Estimates for ideal, clean interfaces

At the ML-r2SCAN+rVV10 level, In(101) on MgWO4(−111) (wolframite structure) (remark: this method failed a lab check: a work of adhesion's change between two substrates) shows a work of separation of 0.4 J/m².

At the ML-r2SCAN+rVV10 level, Pm-3m Ti3AlN(100) on R-3m B13C2(0001) shows a work of separation of 4 J/m².

According to ML-r2SCAN+rVV10, NdSe<sub>2</sub>(100) [P2<sub>1</sub>/c]/SrTiO<sub>3</sub>(100) [Pm-3m] has a work of separation of 0.9 J/m².

At the ML-r2SCAN+rVV10 level, WB(112) [I4<sub>1</sub>/amd]/BiOBr(001) [P4/nmm] (remark: this method failed a lab check: work of separation) shows a work of separation of 0.5 J/m².

According to ML-r2SCAN+rVV10, TiN(100) [Fm-3m]/CrSb(10-10) [P6<sub>3</sub>/mmc] has a work of separation of 0.7 J/m².

According to ML-r2SCAN+rVV10, CuAl<sub>2</sub>(101) [I4/mcm]/Ga(001) [Cmce] has a work of separation of 1.7 J/m².

According to ML-r2SCAN+rVV10, La(111) in contact with tugarinovite-type WO<sub>2</sub>(100) (remark: this method has passed no lab check, and failed one on pairs that react) has a work of separation of 2.2 J/m².

At the ML-r2SCAN+rVV10 level, Hf(0001) [P6<sub>3</sub>/mmc]/Ba<sub>2</sub>CaWO<sub>6</sub>(101) [I4/m] (remark: this method failed a lab check: work of separation) shows a work of separation of 1.6 J/m².

At the ML-r2SCAN+rVV10 level, LaPt<sub>2</sub>(111) [Fd-3m]/Ti<sub>5</sub>Al<sub>2</sub>C<sub>3</sub>(0001) [R-3m] shows a work of separation of 3.4 J/m².

At the ML-r2SCAN+rVV10 level, Fm-3m Co2FeAl(111) on Fd-3m Si(111) (remark: this method failed a lab check: work of separation) shows a work of separation of 4.4 J/m².

At the ML-r2SCAN+rVV10 level, TaB<sub>2</sub>(0001) [P6/mmm]/Cs<sub>2</sub>O(10-14) [R-3m] (remark: this method failed a lab check: work of separation) shows a work of separation of 0.8 J/m².

According to ML-r2SCAN+rVV10, Cu(100) [Fm-3m]/Co<sub>2</sub>B(101) [I4/mcm] has a work of separation of 3.7 J/m².

At the ML-r2SCAN+rVV10 level, Ti<sub>3</sub>Al(10-10) [P6<sub>3</sub>/mmc]/Cs<sub>2</sub>O(0001) [R-3m] (remark: this method failed a lab check: work of separation) shows a work of separation of 0.7 J/m².

According to ML-r2SCAN+rVV10, I4/mmm WSi2(001) on R-3m NaTlO2(10-14) (remark: this method failed a lab check: work of separation) has a work of separation of 3.6 J/m².

According to ML-r2SCAN+rVV10, RuO<sub>2</sub>(110) [P4<sub>2</sub>/mnm]/TmTl(111) [Pm-3m] has a work of separation of 4.2 J/m².

According to ML-r2SCAN+rVV10, SiO<sub>2</sub>(001) [P4<sub>1</sub>2<sub>1</sub>2]/BeS(110) [F-43m] has a work of separation of 1.4 J/m².

At the ML-r2SCAN+rVV10 level, YCu<sub>5</sub>(0001) [P6/mmm]/Sb<sub>2</sub>Te(0001) [P-3m1] shows a work of separation of 1.5 J/m².

At the ML-r2SCAN+rVV10 level, Pm-3m SrTiO3(110) on Cmm2 V2MoO8(010) shows a work of separation of 2 J/m².

At the ML-r2SCAN+rVV10 level, MoC(10-10) [P-6m2]/HfSiO<sub>4</sub>(110) [I4<sub>1</sub>/amd] (remark: this method failed a lab check: work of separation) shows a work of separation of 0.9 J/m².

At the ML-r2SCAN+rVV10 level, CoGa(110) [Pm-3m]/Fe(100) [Im-3m] shows a work of separation of 3.8 J/m².

At the ML-r2SCAN+rVV10 level, Pm-3m YZn(110) on Fm-3m Li2S(111) (remark: this method failed a lab check: work of separation) shows a work of separation of 0.8 J/m².

According to ML-r2SCAN+rVV10, Ti<sub>5</sub>Se<sub>4</sub>(110) [I4/m]/GeS(100) [Pnma] (remark: this method failed a lab check: work of separation) has a work of separation of 0.6 J/m².

At the ML-r2SCAN+rVV10 level, Fm-3m Co2MnGe(110) on Pn-3m SiC2N4(110) (remark: this method failed a lab check: work of separation) shows a work of separation of 0.9 J/m².

At the ML-r2SCAN+rVV10 level, HfN(100) [Fm-3m]/Bi(0001) [R-3m] shows a work of separation of 1 J/m².